* CuRuOs (space group Imma, no. 74), (110) surface plane: ML-DFT-r2SCAN E_surf 2.32 J/m²
* Mn12P5 (space group I4/m, no. 87), (100) surface plane: ML-DFT-r2SCAN E_surf 1.51 J/m²
* RbNi6In4 (space group P-3m1, no. 164), (20-21) surface plane: ML-DFT-r2SCAN E_surf 0.71 J/m²
* Ru3Nb (space group P63/mmc, no. 194), (21-30) surface plane: ML-DFT-r2SCAN E_surf 2.70 J/m²